Machine-learning estimates, not calculations

Q: What does ML-estimated r²SCAN+rVV10 give for W(111) (Im-3m) with a cubic PaN(111) overlayer?
A: The work of separation is 4.15 J/m².

Q: What does ML-estimated r²SCAN+rVV10 give for Cmcm CaAg(010) on I41/amd ZrSiO4(110) (remark: this method failed a lab check: work of separation)?
A: The work of separation is 1.06 J/m².

Task: estimate the ML-estimated r²SCAN+rVV10 result for rhombohedral KYS2(0001) with a trigonal SrMg2Sb2(0001) overlayer.
Answer: work of separation 0.25 J/m²

Task: estimate the ML-estimated r²SCAN+rVV10 result for cubic AuZn(100) with a cubic MgAu(111) overlayer.
Answer: work of separation 2.18 J/m²

Task: estimate the ML-estimated r²SCAN+rVV10 result for orthorhombic CrB4(100) with a cubic Ba3SnO(110) overlayer.
Answer: work of separation 1.8 J/m²

Task: estimate the ML-estimated r²SCAN+rVV10 result for orthorhombic ZrPtGe(001) with a hexagonal Os(0001) overlayer.
Answer: work of separation 4.01 J/m²

Task: estimate the ML-estimated r²SCAN+rVV10 result for the interface between AgMg(110) and La2SiO5(−101) (X1 oxyorthosilicate structure) (remark: this method failed a lab check: a work of adhesion's change between two substrates).
Answer: work of separation 0.91 J/m²

Q: What does ML-estimated r²SCAN+rVV10 give for cubic HfW2(100) with a tetragonal NbGa3(001) overlayer?
A: The work of separation is 4.55 J/m².

Task: estimate the ML-estimated r²SCAN+rVV10 result for Fd-3m TiW(100) [bcc (100)] on Fm-3m TiN(100).
Answer: work of separation 2.38 J/m²

Q: What does ML-estimated r²SCAN+rVV10 give for hexagonal Tb(10-10) with a tetragonal Ni3P(110) overlayer?
A: The work of separation is 3.38 J/m².

Q: What does ML-estimated r²SCAN+rVV10 give for cubic RuAl(110) with a cubic TbAs(100) overlayer?
A: The work of separation is 2.38 J/m².

Task: estimate the ML-estimated r²SCAN+rVV10 result for cubic Bi4Ge3O12(110) with an orthorhombic ZrO2(100) overlayer.
Answer: work of separation 1.31 J/m²

Task: estimate the ML-estimated r²SCAN+rVV10 result for P63/mmc AuSn(10-11) on P6/mmm ZrB2(10-11).
Answer: work of separation 2.29 J/m²

Task: estimate the ML-estimated r²SCAN+rVV10 result for R-3m LaCuO2(01-12) on I41/a CaWO4(101).
Answer: work of separation 0.96 J/m²

Q: What does ML-estimated r²SCAN+rVV10 give for the interface between Ta(110) and NiSi2(111) (fluorite structure) (remark: this method has passed no lab check, and failed one on pairs that react)?
A: The work of separation is 3.84 J/m².

Q: What does ML-estimated r²SCAN+rVV10 give for Cmcm ZrGe2(001) on Cmcm TaB(111)?
A: The work of separation is 3.32 J/m².

Q: What does ML-estimated r²SCAN+rVV10 give for trigonal Ho2O2Se(01-11) with a cubic AuZn(100) overlayer (remark: this method failed a lab check: work of separation)?
A: The work of separation is 1.2 J/m².

Task: estimate the ML-estimated r²SCAN+rVV10 result for Cmcm ZrTe5(010) on Cmce Ga(001).
Answer: work of separation 0.39 J/m²

Task: estimate the ML-estimated r²SCAN+rVV10 result for Pnma BaCu2Se2(100) on Pmc21 InGaN2(010) [wurtzite (10-10)].
Answer: work of separation 1.87 J/m²

Q: What does ML-estimated r²SCAN+rVV10 give for P63/mmc Os(0001) on Pbcn AlTaO4(010) (remark: this method failed a lab check: work of separation)?
A: The work of separation is 1.51 J/m².

Q: What does ML-estimated r²SCAN+rVV10 give for cubic BN(110) with a cubic HoHg(100) overlayer (remark: this method failed a lab check: work of separation)?
A: The work of separation is 2.22 J/m².

Q: What does ML-estimated r²SCAN+rVV10 give for P3121 BaZnO2(01-12) on F-43m LiAlGe(110)?
A: The work of separation is 1.24 J/m².

Task: estimate the ML-estimated r²SCAN+rVV10 result for rhombohedral Sb2TeSe2(0001) with a cubic Co(111) overlayer (remark: this method failed a lab check: work of separation).
Answer: work of separation 1.2 J/m²

Task: estimate the ML-estimated r²SCAN+rVV10 result for Fm-3m Co(100) on P213 CoSi(110).
Answer: work of separation 3.9 J/m²

Task: estimate the ML-estimated r²SCAN+rVV10 result for the interface between Sb(0001) and WC-terminated W2C(110) (ζ-Fe2N structure) (remark: this method has passed no lab check, and failed one on pairs that react).
Answer: work of separation 2.09 J/m²

Q: What does ML-estimated r²SCAN+rVV10 give for hexagonal MgB2(10-11) with a tetragonal W2B(101) overlayer?
A: The work of separation is 3.96 J/m².

Q: What does ML-estimated r²SCAN+rVV10 give for tetragonal ZnSnAs2(110) with a cubic Pd(111) overlayer (remark: this method failed a lab check: work of separation)?
A: The work of separation is 2.49 J/m².

Task: estimate the ML-estimated r²SCAN+rVV10 result for Pm-3m LuMg(110) on C2/c LiTa3O8(110) (remark: this method failed a lab check: work of separation).
Answer: work of separation 2.42 J/m²

Q: What does ML-estimated r²SCAN+rVV10 give for Pm-3m ScAl3(111) on Pm-3m LiTl(110)?
A: The work of separation is 1.53 J/m².

Task: estimate the ML-estimated r²SCAN+rVV10 result for monoclinic ZnWO4(110) with a tetragonal Nb4O5(201) overlayer (remark: this method failed a lab check: work of separation).
Answer: work of separation 1.79 J/m²

Task: estimate the ML-estimated r²SCAN+rVV10 result for I4/mmm In(001) on P63/mmc Hf(10-11).
Answer: work of separation 2.75 J/m²

Q: What does ML-estimated r²SCAN+rVV10 give for cubic OsSi(110) with a monoclinic Pt5Se4(001) overlayer (remark: this method failed a lab check: work of separation)?
A: The work of separation is 2.19 J/m².